monoclinic Li₃CaCu₂SnS₆ [P2] / ML-DFT (r2SCAN) / modulus of rigidity: 23.6 GPa
orthorhombic Na₃AcIn₃F₁₅ [Pnna], at 300 K / ML-DFT (r2SCAN) / monoisotopic lattice thermal conductivity: 1.01 W m-1 K-1
cubic Y₇ThN₈ [Fm3̄m], neutral N vacancy, N-rich / ML-DFT (r2SCAN) / energy of formation: 4.08 eV
amorphous In49H51 at 1.778 g/cm³ / ML-DFT (r2SCAN) (remark: a learned potential made the glass) / total dielectric constant (electronic + ionic): 16.4
Rh(111) on a TiAl-terminated Ti₃AlN(001) substrate / ML-r²SCAN+rVV10 (remark: this method failed a lab check) / work of separation W_sep: 5.10 J m-2
monoclinic Na₂USnSe₄ [P2/m] / ML-hybrid DFT (HSE06) / static k value: 25.3
triclinic NaTa₂AgAs₄O₁₆ [P1] / ML-DFT (r2SCAN) / m_h: 15.5 m_0
Sb3Te4Cl [C2/m], (20-1) surface / ML-DFT (r2SCAN) / ionization energy: 5.32 eV
rhombohedral In₁₄GePb₂₁Se₁₅ [R3̄m] / ML-DFT (r2SCAN) / bulk modulus K: 41.3 GPa
hexagonal RbNbTe₂ [P6₃/mmc] / ML-r²SCAN+rVV10 / modulus of rigidity: 31.0 GPa
Lu₅Si₃–ZnS(001) interface / ML-DFT (r2SCAN) / interface energy per unit area: -1.12 J m-2
junction between SrSnO₃ and LaScO₃ grown on SrHf₀.₅Ti₀.₅O₃(001) / an ML model of a dielectric-dependent hybrid+SOC (remark: this method failed a lab check) / conduction band offset (second layer relative to the first layer): 2.52 eV
rhombohedral Sb [R3̄m], dilute Ga solute / ML-r²SCAN+rVV10 / ΔH_sol (elemental solute reference): 0.24 eV
Ta₃B₄–Si(001) interface / ML-DFT (r2SCAN) / interface energy per unit area: 1.76 J m-2
junction between Cd₀.₆₈₇₅Zn₀.₃₁₂₅Se and Al₀.₉₃₇₅In₀.₀₆₂₅As grown on ZnTe(001) / ML-HSE06+SOC (remark: this method failed a lab check) / valence band offset (first layer relative to the second layer): -0.60 eV
NiAu2As2 [P21/c], (10-1) surface / ML-DFT (r2SCAN) / E_vac − E_F: 4.92 eV